- WBO<sub>3</sub> (space group P6<sub>3</sub>22, no. 182): ML-r²SCAN+U+rVV10 electron effective mass 1.50 m_e
- Cs5Rb4AuY (space group Cmcm), (130) surface: ML-r2SCAN meta-GGA surface energy 0.09 J/m2
- Cu<sub>3</sub>Au(111)/rock salt-structured LiF(001) interface: ML-r²SCAN+rVV10 with HSE06 band edges electron barrier 6.42 eV
- Zr<sub>32</sub>O<sub>9</sub>N<sub>27</sub> (space group R-3m, no. 166), neutral O vacancy, O-rich: ML-r2SCAN meta-GGA formation energy 5.04 eV
- SnSi<sub>3</sub>O<sub>8</sub> (space group Cmmm, no. 65), (100) slab: ML-r2SCAN meta-GGA ionization potential 7.77 eV
- Cd4MnSe5 (space group Immm): ML-r²SCAN+rVV10 and HSE06 static dielectric constant 24.7
- Ra<sub>3</sub>MgPa<sub>2</sub>O<sub>9</sub> (space group P-3m1, no. 164): ML-r2SCAN meta-GGA estimated band gap 3.58 eV
- BiAu3 (space group Pmmn), (001) surface: ML-DFT (PBEsol) surface energy 0.59 J/m2